Machine-learned estimates follow: all values approximate what the named method would give, and none is a calculation or measurement. Some random noise has been added.

We report the ML-predicted r2SCAN energy of segregation (dopant at the optimal interface site minus dopant in the semiconductor) for Te on the Si sublattice at the buried interface of Hf3Ge2-covered Si(001) (remark: an idealized interface) as -1.8 eV.
The ML-predicted r2SCAN+rVV10 prediction for the relaxed work of separation of Co(0001) deposited over an amount of H equivalent to 0.38 ML on Al-ended Ti2AlC(0001) (211 MAX structure) (remark: this method has passed no lab check, and failed one on pairs that react) is 3.1 J/m2.
Entry for Al substituting for Si at the boundary between Si(110) and a film of Cr3Ga (remark: an idealized interface): ML-predicted r2SCAN segregation energy (dopant energy at the best interface site minus that inside the semiconductor) = about -1.4 eV.
When a single C interstitial located at the Si(111)/IrGe boundary (remark: an idealized interface) is treated with ML-predicted r2SCAN, the segregation energy per dopant atom is -1.6 eV.
The neutral-state binding energy that ML-predicted HSE06 assigns to a single B adatom paired with Nb substituting for Mo at nearest-neighbour distance in monolayer MoS2 is 2.0 eV.
Density functional theory with ML-predicted HSE06 puts the neutral-pair binding energy (positive when the pair is more stable than its separate neutral parts) for an empty Zn lattice site in the first coordination shell of substitutional Pd on the Zn site in ZnS (F-43m) at 2.35 eV.
Going by ML-predicted r2SCAN+rVV10, the work of separation (relaxed separated slabs minus the joined interface, per unit area, with the impurity on its preferred side) for RuAl(110) in contact with HfO2(210) (polar orthorhombic hafnia structure) across an interface containing 11.4 H atoms per square nanometre (remark: this method failed a lab check: a work of adhesion's change between two substrates) should be 1.0 J/m2.
At the ML-predicted r2SCAN+rVV10 level, the interfacial work of separation for Pd2Si(11-21) (Fe2P structure) covered first with H at a coverage of 0.31 ML and then with Cr(110) (remark: this method has passed no lab check, and failed one on pairs that react) is 2.9 J/m².
The ML-predicted r2SCAN segregation energy (final minus initial energy as the dopant leaves the semiconductor interior for the best interface site) for the Y (hcp)/Si(001) heterointerface hosting an extra Hf atom between lattice sites (remark: an idealized interface) is -1.6 eV.
The ML-predicted r2SCAN result for the impurity-modified work of separation of the Nb(110)-on-Ti-ended 211 MAX-type Ti2AlN(0001) interface carrying 13.1 atoms of B per square nanometre (remark: not checked against measurements) is 5.7 J/m2.
Based on ML-predicted HSE06, the binding energy (neutral pair relative to its separate neutral parts, positive if bound) for the F interstitial with the C_Zn substitutional defect as its nearest neighbour in ZnS (F-43m) is estimated at 4.0 eV.
The ML-predicted r2SCAN+rVV10 film-substrate work of separation (including relaxation, with the impurity remaining on the surface where it is more stable) for TiC(110) (rock salt structure) coated with Ba(110), with N at 1.9 atoms per nm² at the boundary (remark: this method has passed no lab check, and failed one on pairs that react) is 2.1 J/m2.
Our ML-predicted HSE06 estimate of the defect binding energy (pair and separate parts all uncharged, positive means bound) for substitutional Ba on the Si site adjacent to one Ta atom in place of a host Si atom in Si is 3.62 eV.
Note that the ML-predicted HSE06 capture energy (drop in energy on adding one neutral interstitial to the neutral cluster) for a single CV defect in germanium with a single N interstitial attached is about 3.23 eV.
[ML-predicted HSE06] The total binding energy (fully separated minus clustered, neutral charge states throughout) for a dopant-vacancy complex of composition Ga2Sn2V in Si is 4.7 eV.
